Within ML-hybrid DFT (HSE06), LaHfSbO₆ (P2₁/m, No. 11) is found to have a predicted band gap Eg of 4.91 eV.
Within ML-hybrid DFT (HSE06), Ba4As2Se (Pnma) is found to have a predicted band gap Eg of 1.44 eV.
Cd₃W₈S₁₆ (P3̄m1, No. 164) was studied in ML-DD-r2SCANH with spin-orbit coupling, where its predicted band gap Eg equals 1.56 eV.
Within ML-hybrid DFT (HSE06), MgAl₂Cd₂Ge₃As₈ (P2/m, No. 10) is found to have a predicted band gap Eg of 0.67 eV.
Within ML-DD-r2SCANH, V₃H₄RuC₆N₂F₈ (P1̄, No. 2) is found to have a predicted band gap Eg of 2.65 eV.
Within ML-HSE06+D3, Ag2CaSnSeS3 (P1) is found to have a predicted band gap Eg of 1.43 eV.
TbNa₃Se₃ (R3̄, No. 148) was studied in ML-hybrid DFT (HSE06) (remark: 4f levels left out), where its predicted band gap Eg equals 3.39 eV.
Zn4SeS3 (Pmm2) was studied in ML-DD-r2SCANH with spin-orbit coupling, where its predicted band gap Eg equals 3.43 eV.
LaSc₂Ge₆N₁₁ (P4bm, No. 100) was studied in an ML model of an optimally tuned hybrid with spin-orbit coupling, where its predicted band gap Eg equals 4.29 eV.
Within ML-hybrid DFT (HSE06), Sr₈Rh₃RuO₁₆ (I4/mmm, No. 139) is found to have a predicted band gap Eg of 0.00 eV.
Within ML-hybrid DFT (HSE06), C₃₀H₃₇NO₆ (P1, No. 1) is found to have a predicted band gap Eg of 4.30 eV.
Within ML-hybrid DFT (HSE06), AlTl₂CdSe₂S₂ (R3̄m, No. 166) is found to have a predicted band gap Eg of 0.03 eV.
Within ML-hybrid DFT (HSE06), C₆H₉IN₄O (P1̄, No. 2) is found to have a predicted band gap Eg of 3.67 eV.
Within ML-hybrid DFT (HSE06), Au₃Sb (I4/mmm, No. 139) is found to have a predicted band gap Eg of 0.00 eV.
Within ML-hybrid DFT (HSE06), Nd₂₈N₂O₄₁ (P3, No. 143) (remark: 4f levels left out) is found to have a predicted band gap Eg of 2.79 eV.
La₂Ba₆CuTa₃Nb₆O₃₀ (P2/m, No. 10) was studied in ML-hybrid DFT (HSE06), where its predicted band gap Eg equals 0.32 eV.
Within ML-hybrid DFT (HSE06), Mg3Hg2Te5 (I-4m2) is found to have a predicted band gap Eg of 1.45 eV.
Within ML-hybrid DFT (HSE06), Cu₄Al₇SbO₁₆ (P2/m, No. 10) is found to have a predicted band gap Eg of 0.91 eV.
LaF₃ (Pm3̄m, No. 221) was studied in ML-hybrid DFT (HSE06), where its predicted band gap Eg equals 9.04 eV.
Rb₂BaCd₂Se₄ (C2/m, No. 12) was studied in ML-hybrid DFT (HSE06), where its predicted band gap Eg equals 2.27 eV.
Within ML-hybrid DFT (HSE06), Zr₂TiN₆O₂₁ (P3̄, No. 147) is found to have a predicted band gap Eg of 4.40 eV.
Within ML-hybrid DFT (HSE06), Ba6In2Si11Ni3 (R-3m) is found to have a predicted band gap Eg of 0.00 eV.
Within ML-hybrid DFT (HSE06), Sr₂MoS₅ (Ima2, No. 46) is found to have a predicted band gap Eg of 0.96 eV.
Within ML-hybrid DFT (HSE06), Ti₂MnV₂AgF₁₂ (P6₃/mmc, No. 194) is found to have a predicted band gap Eg of 1.95 eV.